These calculated values have been blurred a little, so none is exact

Compound, Space group, Case, Method, Remark, Result
bixbyite In2O3, Ia-3, Ga on In's site next to W on In's site, approximate hybrid DFT (HSE06), -, binding energy (positive if they attract) (Fermi level at the conduction band's bottom) 0.07 eV
tetragonal SrTiO3, "I4/mcm, no. 140", "diffusion of interstitial zinc, 2+ charge state", approximate DFT (r2SCAN), -, migration barrier (in all three dimensions) 0.48 eV
sinoite (Si2N2O), -, aluminum substitutional on silicon adjacent to an aluminum substitutional on silicon, approximate hybrid DFT (HSE06), -, transition level above valence band (0/-1) 0.55 eV
orthorhombic YF3, "Pnma, no. 62", "diffusion of interstitial zinc, neutral charge state", approximate DFT (r2SCAN), -, migration barrier (along [0 1 0]) 0.79 eV
ordered Hf0.5Zr0.5O2, "Pc, no. 7", "native oxygen interstitial adjacent to a tungsten substitutional on hafnium, ordered arrangement of the alloy atoms", approximate hybrid DFT (HSE06), -, binding energy (positive if they attract) (W_Hf(+2) + O_i(0) → W_Hf–O_i(+2)) -0.22 eV
beta-Ga2O3, C2/m, Fe on Ga's site next to Hf on Ga's site, approximate hybrid DFT (HSE06), -, binding energy (positive if they attract) (Fermi level at the conduction band's bottom) 0.56 eV
4H-SiC, P63mc, C on Si's site next to a vacancy of Si, approximate hybrid DFT (HSE06), C_Si–v_Si can rearrange into a lower defect, transition level above valence band (0/-1) 1.57 eV
zinc-blende GaAs, F-43m, Ga on As's site next to Sn on Ga's site, approximate hybrid DFT (HSE06), Ga_As–Sn_Ga(+1) can rearrange into a lower defect; Ga_As–Sn_Ga(0) can rearrange into a lower defect, transition level above valence band (+1/0) -0.33 eV
ZnTe, -, "diffusion of interstitial magnesium, 2+ charge state", approximate hybrid DFT (HSE06), -, migration barrier (in all three dimensions) 0.35 eV
zinc-blende AlAs, F-43m, C on As's site next to interstitial H, approximate hybrid DFT (HSE06), -, binding energy (positive if they attract) (between neutral defects) 2.81 eV
AlN, -, aluminum-site vacancy adjacent to a boron substitutional on aluminum, approximate hybrid DFT (HSE06), B_Al–v_Al can rearrange into a lower defect; v_Al can rearrange into a lower defect, binding energy (positive if they attract) (B_Al(0) + v_Al(-3) → B_Al–v_Al(-3)) 0.05 eV
diamond-cubic Ge, Fd-3m, B on Ge's site next to a vacancy of Ge, approximate hybrid DFT (HSE06), -, transition level above valence band (-1/-2) -0.11 eV
baddeleyite (ZrO2), -, tantalum substitutional on zirconium adjacent to a nitrogen substitutional on oxygen, approximate hybrid DFT (HSE06), N_O–Ta_Zr(+6) may not be converged, binding energy (positive if they attract) (N_O(+5) + Ta_Zr(+1) → N_O–Ta_Zr(+6)) -0.82 eV
C, "Fd-3m, no. 227", native carbon interstitial adjacent to boron on a lattice site, approximate hybrid DFT (HSE06), -, binding energy (positive if they attract) (B_C(-1) + C_i(+1) + h⁺ → B_C–C_i(+1)) 2.94 eV
β-Si3N4, "P63/m, no. 176", "diffusion of the P_N-V_N complex, 1+ charge state", approximate DFT (r2SCAN), At the highest saddle the closed shell isn't the lowest electronic state, migration barrier (along [0 0 1]) 4.64 eV
θ-Al2O3, C2/m, Si on Al's site next to Si on Al's site, approximate hybrid DFT (HSE06), -, binding energy (positive if they attract) (Si_Al(-1) + Si_Al(+1) → Si_Al–Si_Al(0)) 1.56 eV
cubic Sc2O3, Ia-3, interstitial H, approximate hybrid DFT (HSE06), -, transition level above valence band (+1/-1) 4.13 eV
MgO, -, titanium substitutional on magnesium adjacent to an aluminum substitutional on magnesium, approximate hybrid DFT (HSE06), -, binding energy (positive if they attract) (between neutral defects) 0.11 eV
hafnon (HfSiO4), -, hafnium-site vacancy adjacent to a fluorine substitutional on oxygen, approximate hybrid DFT (HSE06), -, binding energy (positive if they attract) (F_O(+1) + v_Hf(-2) → F_O–v_Hf(-1)) 1.98 eV
InP, -, silicon substitutional on indium adjacent to a selenium substitutional on phosphorus, approximate hybrid DFT (HSE06), -, binding energy (positive if they attract) (between neutral defects) -0.72 eV
GaN, -, phosphorus substitutional on nitrogen adjacent to an aluminum substitutional on gallium, approximate hybrid DFT (HSE06), -, binding energy (positive if they attract) (Fermi level at mid-gap) -0.36 eV
α-quartz SiO2, P3221, C on Si's site next to interstitial Cu, approximate hybrid DFT (HSE06), the host may rearrange around C_Si–Cu_i(-1); C_Si–Cu_i can rearrange into a lower defect; the host may rearrange around Cu_i(-1), binding energy (positive if they attract) (C_Si(0) + Cu_i(-1) → C_Si–Cu_i(-1)) 1.91 eV
rhombohedral LaAlO3, -, oxygen-site vacancy adjacent to a silicon substitutional on aluminum, approximate hybrid DFT (HSE06), -, binding energy (positive if they attract) (Fermi level at the conduction band's bottom) 0.01 eV
HfO2, Pca21, "Si migration by the vacancy mechanism, polar orthorhombic, on Hf's site, paired with a vacancy of Hf, charge -4", approximate DFT (r2SCAN), -, migration barrier (along [1 0 0]) 3.53 eV